Machine-learning estimates, not calculations

wurtzite GaN [P63mc], tellurium-silicon pair (Te_N–Si_N) by ML-estimated HSE (remark: shallow levels aren't counted) -> transition level above valence band (+2/+1) 1.05 eV
baddeleyite-type HfO2, chromium-vacancy pair (Cr_i–Vac_O) by ML-estimated HSE (remark: shallow levels aren't counted) -> transition level above valence band (+3/+2) 2.84 eV